Surrogate-model predictions

When the V_P-F_i complex in cubic InP in F-43m is calculated with ML-predicted HSE06 (remark: shallow levels aren't counted), the E(+2/0) − E_VBM is 0.43 eV. When As in place of one Zn atom paired with Be at a Zn site in crystalline InGaZnO4, with Ga and Zn ordered in rows is calculated with estimated HSE06 (remark: shallow levels aren't counted), the transition level above valence band (+3/+2) is 1.73 eV.